# Machine-learning estimates for materials that may not exist (not calculations)

With ML-r²SCAN+rVV10 with HSE06 band edges, we obtain for Ba₃SiO₅ (112) with a PtCoO₂ (0001) overlayer (remark: this method failed a lab check) a φ_Bn of 3.83 eV.